Properties predicted by machine learning for known or invented materials

## KxNa1−xNbO3 (x = 0.5)/BaxPb1−xTiO3 (x = 0.5) interface on a (001) YInO3 substrate
an ML model of a dielectric-dependent hybrid + spin-orbit coupling results
remark: this method failed a lab check
valence band offset ΔE_v (positive if lower in the second layer): -0.68 eV

## La4Bi2PS [Imma]
ML-r²SCAN+rVV10 results
E_f: -1.68 eV/atom